Machine-learning estimates, not calculations

With surrogate r2SCAN meta-GGA, we obtain for vanadium diffusing interstitially in ZrSiO4 [No. 141] (zircon-type, doubly positive) a migration barrier of 0.94 eV. With ML-HSE06, we obtain for S migration by the interstitial mechanism in SiC [P63mc] (4H, charge +1) a long-range migration barrier of 1.98 eV.